Machine-learning estimates, not calculations

o-hafnium oxide (Pca21, No. 29), nearest-neighbor K_Hf–Nb_Hf pair by ML-DFT-HSE06 => pairing energy (neutral pair from neutral constituents, energy cost of separating the pair) 3.37 eV